Estimates, from a fitted model

A: GeB4S7 (Pmn21) has an ML-estimated coefficient of linear thermal expansion of 1.3 ppm/K.

A: MnTi2O10P2 (P2_1/c, monoclinic) has an ML-estimated coefficient of linear thermal expansion of 4.9 ppm/K.